Output of a DFT surrogate for materials that may not exist.

Calculations on SrSiHSeI3 (space group No. 38) with ML-r2SCAN+rVV10 yield a mean electron effective mass of 0.54 electron masses.

Calculations on La7TcBr12 (space group R-3) with ML-r2SCAN+rVV10 yield a mean electron effective mass of 3.5 electron masses.

With ML-r2SCAN+rVV10, we obtain for H8S3N7O2F5 (space group No. 91) a mean electron effective mass of 4.4 electron masses.

Calculations on V2Ac4O11 (space group No. 2) with ML-r2SCAN yield a mean electron effective mass of 17.6 electron masses.

With ML-r2SCAN, we obtain for ThCaN2 (space group No. 194) a mean electron effective mass of 0.60 electron masses.

Calculations on TlLaO2Te (space group No. 107) with ML-r2SCAN yield a mean electron effective mass of 0.29 electron masses.

Calculations on BaAcO2Br (space group I4mm) with ML-r2SCAN+rVV10 yield a mean electron effective mass of 0.45 electron masses.

With ML-r2SCAN+rVV10, we obtain for In3Ag3SnBi3PbCl22 (space group C2) a mean electron effective mass of 3.7 electron masses.

Calculations on Nb9Pb12O20F29 (space group No. 87) with ML-r2SCAN yield a mean electron effective mass of 4.4 electron masses.

Calculations on C10H16F6N10O2Ce (space group No. 2) with ML-r2SCAN+rVV10 yield a mean electron effective mass of 44 electron masses.

Calculations on BaXe3F18Sb2 (space group No. 12) with ML-r2SCAN+rVV10 yield a mean electron effective mass of 2.04 electron masses.

With ML-r2SCAN, we obtain for MoAgAlNa5F12 (space group No. 8) a mean electron effective mass of 0.70 electron masses.

With ML-r2SCAN+rVV10, we obtain for ZrGd3Cs3Si2Se11 (space group No. 1) a mean electron effective mass of 4.3 electron masses.

Calculations on Mn2HfF8 (space group C2/m) with ML-r2SCAN+U yield a mean electron effective mass of 0.65 electron masses.

With ML-r2SCAN, we obtain for Li30Na20I2Br3N15 (space group No. 1) a mean electron effective mass of 0.37 electron masses.

With ML-r2SCAN, we obtain for PtNa2TeO6 (space group No. 163) a mean electron effective mass of 2.68 electron masses.

Calculations on Nd3Se2I5 (space group No. 62) with ML-r2SCAN+rVV10 yield a mean electron effective mass of 1.25 electron masses.

Calculations on Nb3ZrFr3I11Cl9 (space group No. 10) with ML-r2SCAN+rVV10 yield a mean electron effective mass of 5.7 electron masses.

With ML-r2SCAN+rVV10, we obtain for OsBr2Cl2 (space group No. 65) a mean electron effective mass of 2.47 electron masses.

With ML-r2SCAN+rVV10, we obtain for InK2CsCl6 (space group No. 148) a mean electron effective mass of 0.86 electron masses.

With ML-r2SCAN, we obtain for CuMgB2As2O10 (space group No. 14) a mean electron effective mass of 21.6 electron masses.

Calculations on HBrF6 (space group No. 166) with ML-r2SCAN yield a mean electron effective mass of 3.1 electron masses.

With ML-r2SCAN+rVV10, we obtain for MgSrSiSe4 (space group Ama2) a mean electron effective mass of 0.53 electron masses.

With ML-r2SCAN+U, we obtain for MgS2O10As2 (space group No. 1) a mean electron effective mass of 1.45 electron masses.

Calculations on GaAg2BS4 (space group No. 82) with ML-r2SCAN yield a mean electron effective mass of 0.230 electron masses.

Calculations on Sc2TiWO8 (space group P-3m1) with ML-r2SCAN yield a mean electron effective mass of 1.38 electron masses.

With ML-r2SCAN, we obtain for Y2CuP2O (space group C2/m) a mean electron effective mass of 0.54 electron masses.

Calculations on AlMn4O8 (space group No. 12) with ML-r2SCAN+U yield a mean electron effective mass of 2.07 electron masses.

Calculations on MgPNS2 (space group I41/a) with ML-r2SCAN+rVV10 yield a mean electron effective mass of 1.44 electron masses.

Calculations on PrErS3 (space group P21/m) with ML-r2SCAN yield a mean electron effective mass of 0.47 electron masses.

Calculations on GaLa3OS5 (space group No. 62) with ML-r2SCAN yield a mean electron effective mass of 0.56 electron masses.

With ML-r2SCAN+rVV10, we obtain for C22H28MgN2O10 (space group No. 2) a mean electron effective mass of 8.7 electron masses.